Machine-learning estimates for materials that may not exist (not calculations).

a-SiAsSe (atomic ratio Si:As:Se = 15:40:45) by ML-r2SCAN+D3 (remark: a learned potential made the glass) -> form. energy -0.13 eV atom⁻¹
a-TaGeSe (atomic ratio Ta:Ge:Se = 11:9:80) by ML-r2SCAN+D3 (remark: a learned potential made the glass) -> form. energy -0.22 eV atom⁻¹
a-Al–La–Sc–O (18.4 at.% Al, 14.8 at.% La, 6.8 at.% Sc and 60 at.% O) by ML-r²SCAN (remark: a learned potential made the glass) -> form. energy -3.43 eV atom⁻¹
a-GeAsSe (atomic ratio Ge:As:Se = 10:38:52) by ML-r2SCAN+D3 (remark: a learned potential made the glass) -> form. energy -0.05 eV atom⁻¹